Crystal, Symmetry, Functional, Widest phonon gap [cm-1]
NaTlB2Br8, R-3, ML-r²SCAN+rVV10, 296
Sc₃InO₆, "R3, no. 146", ML-r2SCAN, 10
CaNi₅Si₂, "I4/mmm, no. 139", ML-r2SCAN, 41
InI3, P21/c, ML-r²SCAN+rVV10, 30
KTlF₄, "I4/mcm, no. 140", ML-r2SCAN, 36
Ba₃Ge₂B₆O₁₆, "P1̄, no. 2", ML-r2SCAN, 99
BaGaO(BO₃), "Pccn, no. 56", ML-r2SCAN, 268
N6H6WClO4, Cmcm, ML-r²SCAN+rVV10, 1771
BiTiSbO₆, "P3̄1c, no. 163", ML-r2SCAN, 12
Sr₈Ta₃V₉O₃₂, "P4/mmm, no. 123", ML-r²SCAN+U, 49
InSn23, Pm-3n, ML-r2SCAN, 0
KAuHfTe₃, "P2₁/m, no. 11", ML-r²SCAN+rVV10, 3
CuBSiSe4, I-4, ML-r2SCAN, 158
Sr2HCl2F, P4/nmm, ML-r²SCAN+U, 465
ordered Zn₀.₂Cd₀.₈Se, "R3m, no. 160", ML-r²SCAN+rVV10, 7
Y₅AgO₈, "F4̄3m, no. 216", ML-r²SCAN+rVV10, 24
Zr₂Al₂Zn₆O₁₃, "C222₁, no. 20", ML-r2SCAN, 13
Ga2Zr3Si, P63/mmc, ML-r2SCAN, 29
YMgRhS₄, "I4̄m2, no. 119", ML-r2SCAN, 5
Nd2MgTi2Cd, I4mm, ML-r2SCAN, 15
Np₂NiSe₆, "C2/m, no. 12", ML-r²SCAN+rVV10, 6
Cs₂GeCl₆, "Fm3̄m, no. 225", ML-r²SCAN+rVV10, 41
C₂BaThS₄, "P2/m, no. 10", ML-r²SCAN+rVV10, 820
Ca2FeAsO6, P4mm, ML-r²SCAN+U, 54